Estimated by a model fitted to DFT

| Formula | Symmetry | Case | Functional | Remark | Result |
|---|---|---|---|---|---|
| beta-silicon nitride | - | vacancy–hafnium complex (V_Si–Hf_Si) | ML-DFT-HSE06 | shallow levels aren't counted | trap depth Ec − Et (2-/3-) 2.66 eV |
| CuAu-type InGaAs2 | - | phosphorus–phosphorus complex (P_Ga–P_As), long-range-ordered alloy | ML-DFT-HSE06 | - | association energy (Fermi energy at the valence band edge, positive = bound) 0.01 eV |
| HfO2 | P21/c | Ti migration by the interstitial mechanism, monoclinic, charge +3 | estimated DFT-r2SCAN | - | migration barrier 2.53 eV |
| low quartz (silica) | - | silicon–aluminum complex (Si_i–Al_Si) | estimated DFT-HSE06 | - | association energy (Fermi energy at the valence band edge, positive = bound) 1.86 eV |
| HfZrO4 | Pc | F on O's site next to interstitial Cr, an ordered alloy | ML-predicted DFT-HSE06 | - | association energy (Fermi level at the host's own trapped hole's level, positive = bound) -1.09 eV |
| θ-Al2O3 | C2/m | P on O's site next to interstitial Al | ML-DFT-HSE06 | - | association energy (neutral pair from neutral constituents, positive = bound) 4.88 eV |
| germanium-I | - | silicon–lithium complex (Si_Ge–Li_Ge) | ML-predicted DFT-HSE06 | - | association energy (Fermi energy at the conduction band edge, positive = bound) -0.11 eV |
| rutile (titanium dioxide) | - | molybdenum–magnesium complex (Mo_Ti–Mg_Ti) | estimated DFT-HSE06 | - | association energy ((Mg_Ti-Mo_Ti)[-] formed from Mg_Ti[2-] + Mo_Ti[+], positive = bound) 0.21 eV |
| bixbyite In2O3 | Ia-3 | Mo on In's site next to interstitial C | ML-predicted DFT-HSE06 | - | association energy ((Mo_In-C_i)[3+] formed from Mo_In[+] + C_i[2+], positive = bound) 0.08 eV |
| monoclinic zirconia | - | nickel–iron complex (Ni_Zr–Fe_Zr) | surrogate DFT-HSE06 | - | association energy ((Fe_Zr-Ni_Zr)[0] formed from Fe_Zr[0] + Ni_Zr[0], positive = bound) 0.41 eV |
| wurtzite gallium nitride | - | sodium–yttrium complex (Na_i–Y_Ga) | ML-estimated DFT-HSE06 | - | association energy ((Y_Ga-Na_i)[+] formed from Y_Ga[0] + Na_i[+], positive = bound) 0.12 eV |
| rhombohedral lanthanum aluminate | R-3c | tantalum–nitrogen complex (Ta_Al–N_O) | estimated DFT-HSE06 | shallow levels aren't counted | trap depth Ec − Et (2+/+) 4.04 eV |
| silicon | Fd-3m | interstitial titanium (Ti_i) diffusion, diamond-cubic, 2+ charge state | estimated DFT-HSE06 | - | migration barrier 1.59 eV |
| beta-Ga2O3 | C2/m | C on O's site next to N on O's site | ML-predicted DFT-HSE06 | - | association energy ((C_O-N_O)[+] formed from C_O[2+] + N_O[-], positive = bound) 2.65 eV |
| HfSiO4 | I41/amd | vacancy of O next to a vacancy of O | ML-predicted DFT-HSE06 | - | association energy ((V_O-V_O)[4+] formed from V_O[2+] + V_O[2+], positive = bound) 0.07 eV |
| cubic diamond (carbon) | - | scandium–rhenium complex (Sc_C–Re_C) | surrogate DFT-HSE06 | - | association energy ((Re_C-Sc_C)[0] formed from Re_C[+] + Sc_C[-], positive = bound) 2.3 eV |
| zirconium silicate | I4_1/amd | sulfur–manganese complex (S_O–Mn_Si) | ML-estimated DFT-HSE06 | - | association energy ((Mn_Si-S_O)[3+] formed from Mn_Si[+] + S_O[2+], positive = bound) 0.94 eV |
| rutile GeO2 | P42/mnm | Be on Ge's site next to Cd on Ge's site | ML-estimated DFT-HSE06 | shallow levels aren't counted | trap level Et − Ev (3-/4-) 2.59 eV |
| SnO | P4/nmm | Br migration by the interstitial mechanism, tetragonal, charge +1 | ML-predicted DFT-HSE06 | - | migration barrier 0.82 eV |
| 4H-silicon carbide | P6_3mc | oxygen–fluorine complex (O_C–F_C) | ML-predicted DFT-HSE06 | - | association energy (Fermi energy at mid-gap, positive = bound) 0.03 eV |
| wurtzite ZnO | P63mc | Mg on Zn's site next to interstitial Ni | ML-DFT-HSE06 | shallow levels aren't counted | trap level Et − Ev (+/0) 2.26 eV |
| disilicon dinitride oxide | Cmc2_1 | interstitial carbon (C_i) diffusion, orthorhombic, neutral charge state | estimated DFT-HSE06 | - | migration barrier 1.99 eV |
| wurtzite AlN | P63mc | Nb on Al's site next to Sn on Al's site | ML-predicted DFT-HSE06 | - | association energy (neutral pair from neutral constituents, positive = bound) 0.96 eV |
| cubic Y2O3 | Ia-3 | Al on Y's site next to Se on O's site | surrogate DFT-HSE06 | shallow levels aren't counted | trap level Et − Ev (4+/2+) 0.88 eV |